Machine-learning estimates, not calculations

wurtzite ZnO, single Y atom replacing Zn and As on the O sublattice on neighbouring sites by ML-HSE06 (remark: shallow levels aren't counted) -> ε(+1/0) referenced to the valence band edge 1.1 eV
HfO2 (space group Pca21), substitutional Se on the O site and W on the Hf sublattice on neighbouring sites by ML-HSE06 (remark: shallow levels aren't counted) -> ε(-3/-4) referenced to the valence band edge 5.43 eV
zinc-blende GaAs (space group F-43m), nearest-neighbor pair of a hydrogen atom at an interstitial site and hafnium substituting for gallium by ML-predicted HSE06 (remark: shallow levels aren't counted) -> +2/0 charge-state transition energy above the VBM 0.38 eV
α-Al2O3 (space group R-3c), La on Al's site next to interstitial C by ML-predicted HSE06 (remark: shallow levels aren't counted) -> transition level above valence band (+2/+1) 2.6 eV
wurtzite AlN, Zr-on-Al substitution in the first coordination shell of a single Ag atom replacing Al by estimated HSE06 (remark: shallow levels aren't counted) -> ε(+1/0) − E_V 0.73 eV
CaF2 (space group Fm-3m), Ge on Ca's site next to interstitial vanadium (V, which isn't a vacancy) by ML-predicted DFT-HSE06 (remark: shallow levels aren't counted) -> trap level E_t − E_v (+/0) 6.67 eV
rutile GeO2, Cl_O substitutional defect paired with the Be-on-Ge substitution at nearest-neighbour distance by ML-predicted HSE06 (remark: shallow levels aren't counted) -> location of ε(0/-1) above the valence band edge 0.94 eV
anatase TiO2, nearest-neighbour configuration of As occupying one Ti site and C on the O sublattice by ML-HSE06 (remark: shallow levels aren't counted) -> +5/+3 charge-state transition energy above the VBM 2.79 eV
α-quartz SiO2, single Ag atom replacing Si in the first coordination shell of one Li atom in place of a host Si atom by ML-HSE06 (remark: shallow levels aren't counted) -> transition level above valence band (0/-1) 2.37 eV
wurtzite GaN, C occupying one Ga site directly beside the F interstitial by ML-predicted HSE06 (remark: shallow levels aren't counted) -> (+1/0) level measured from the valence band maximum 0.93 eV
zircon (ZrSiO4), C_Zr-Cl_O complex by ML-estimated HSE06 (remark: shallow levels aren't counted) -> thermodynamic charge transition level (-1/-3) from the valence band 5.2 eV
MgO (space group Fm-3m), Re on Mg's site next to Sc on Mg's site by estimated HSE06 (remark: shallow levels aren't counted) -> +1/0 thermodynamic level (from VBM) 5.31 eV
IGZO (space group P2/m), As substituting for Zn next to vanadium at an interstitial site, alloy in an ordered configuration by ML-HSE06 (remark: shallow levels aren't counted) -> (4+/3+) defect level above the top of the valence band 1.29 eV
molybdenite (MoS2) (space group P63/mmc), nearest-neighbor pair of a Na interstitial and Al replacing a Mo atom by estimated HSE06 (remark: shallow levels aren't counted) -> thermodynamic -1/-2 level above the valence band 0.59 eV
monoclinic ZrO2, substitutional Ga on the Zr sublattice paired with a Be_i interstitial by surrogate HSE06 (remark: shallow levels aren't counted) -> +2/+1 charge-state transition energy above the VBM 0.25 eV
C (space group Fd-3m), interstitial Be next to interstitial O by estimated HSE06 (remark: shallow levels aren't counted) -> E(+1/-1) − E_VBM 2.92 eV
β-Ga2O3 (space group C2/m), As on Ga's site next to interstitial Ni by ML-HSE06 (remark: shallow levels aren't counted) -> +1/0 level, VBM-referenced 3.23 eV
cuprite Cu2O, F_O substitutional defect next to an extra Mn atom between lattice sites by surrogate HSE06 (remark: shallow levels aren't counted) -> +1/0 level, VBM-referenced 1.22 eV
cubic ZnSe, nearest-neighbor pair of a Sn_Zn substitution and Si in place of one Zn atom by ML-HSE06 (remark: shallow levels aren't counted) -> location of ε(+4/+2) above the valence band edge 0.78 eV
rutile SnO2, Ga_O-Si_Sn pair by estimated HSE06 (remark: shallow levels aren't counted) -> thermodynamic charge transition level (0/-1) from the valence band 2.67 eV
HfZrO4 (space group Pc), 1NN complex of the P_Zr substitutional defect with a single Y atom replacing Zr, an ordered alloy by estimated HSE06 (remark: shallow levels aren't counted) -> -2/-4 level relative to the VBM 5.07 eV
hexagonal La2O3 (space group P-3m1), nearest-neighbour configuration of the Mn-on-La substitution and the C-on-O substitution by ML-estimated HSE06 (remark: shallow levels aren't counted) -> -3/-4 charge-state transition energy above the VBM 4.49 eV
BN (space group F-43m), Ta at a B site beside a C atom occupying a B site by ML-HSE06 (remark: shallow levels aren't counted) -> ε(+1/0) referenced to the valence band edge 4.21 eV
zinc-blende ZnTe, nearest-neighbor pair of titanium at a zinc site and substitutional oxygen on the tellurium sublattice by estimated HSE06 (remark: shallow levels aren't counted) -> transition level above valence band (+1/0) 0.65 eV
wurtzite BeO, B_Be-Ge_Be complex by ML-predicted HSE06 (remark: shallow levels aren't counted) -> E(-3/-4) − E_VBM 9 eV
3C-SiC, one Nb atom in place of a host Si atom immediately neighbouring C substituting for Si by surrogate HSE06 (remark: shallow levels aren't counted) -> +1/0 thermodynamic level (from VBM) 1.76 eV
Si-I, Fe interstitial paired with substitutional Se on the Si site at nearest-neighbour distance by ML-predicted HSE06 (remark: shallow levels aren't counted) -> ε(+2/+1) − E_V 0.47 eV
c-In2O3, Sn occupying one In site paired with substitutional P on the O site at nearest-neighbour distance by ML-predicted HSE06 (remark: shallow levels aren't counted) -> +6/+4 level relative to the VBM 1.16 eV
β-Si3N4, nearest-neighbor pair of a chromium atom at an interstitial site and boron replacing a silicon atom by ML-HSE06 (remark: shallow levels aren't counted) -> +1/0 charge-state transition energy above the VBM 2.41 eV
cubic Y2O3, Ge on Y's site next to Sn on Y's site by ML-predicted HSE06 (remark: shallow levels aren't counted) -> transition level for -3/-4 relative to the VBM 5.47 eV
AlAs, C replacing As neighboring a vanadium interstitial by ML-HSE06 hybrid DFT (remark: shallow levels aren't counted) -> (0/+1) donor level above the valence band 1.13 eV
zinc-blende BAs, Fe atom occupying a B site beside an Al atom occupying a B site by ML-HSE06 (remark: shallow levels aren't counted) -> location of ε(+1/-1) above the valence band edge 0.72 eV